## KPb₂PO₄ (space group P2₁2₁2₁, #19)
ML-r2SCAN shifted to the HSE06 gap results
589 nm birefringence: 0.034

## Zr₂FePtSb₂ (space group I4̄2d, #122)
ML-r2SCAN shifted to the HSE06 gap results
589 nm birefringence: 0.109

## BaMg₄GeN₁₃ (space group C2/c, #15)
ML-r2SCAN+rVV10 shifted to the HSE06 gap results
589 nm birefringence: 0.80

## Bi2Te2Se (space group R-3m)
an ML model of an independent-particle absorption spectrum (r2SCAN+D4, shifted to HSE06's gap) results
589 nm birefringence: 0.65